Surrogate-model predictions

Calculations on the Y_Mg substitutional defect next to the N_i defect in MgO (space group Fm-3m) with ML-HSE06 yield a binding energy of the pair in charge state 0 of 0.9 eV.

With ML-estimated HSE06, we obtain for a complex of a Ge atom occupying a Ga site and an O_i interstitial in wurtzite GaN a binding energy with the Fermi level at mid-gap of 0.06 eV.

With surrogate HSE06, we obtain for the Ag_C-Sc_Si pair in 4H-SiC a pair binding energy (Ag_C(+1) + Sc_Si(0) → Ag_C–Sc_Si(+1)) of 1.87 eV.

With estimated HSE06, we obtain for the Ga_Ti-Co_i complex in rutile TiO2 an association energy for Ga_Ti(0) + Co_i(+3) → Ga_Ti–Co_i(+3) of 0.45 eV.

With estimated HSE06, we obtain for one Mn atom in place of a host Sr atom in the first coordination shell of substitutional Cl on the O site in tetragonal SrTiO3 a fixed-charge binding energy for Cl_O(+1) + Mn_Sr(+1) → Cl_O–Mn_Sr(+2) of 0.3 eV.

With ML-estimated HSE06, we obtain for Na on Hf's site next to Sc on Hf's site in m-HfO2 an energy gain upon Na_Hf(-3) + Sc_Hf(-1) → Na_Hf–Sc_Hf(-4) of -0.55 eV.

Calculations on interstitial Na next to interstitial Na in α-quartz SiO2 with ML-predicted HSE06 yield a neutral complex dissociation energy of 3.46 eV.

With estimated HSE06, we obtain for Re occupying one Ga site and Cu at a site normally held by Ga on neighbouring sites in β-Ga2O3 a fixed-charge binding energy for Cu_Ga(0) + Re_Ga(+2) → Cu_Ga–Re_Ga(+2) of 1.25 eV.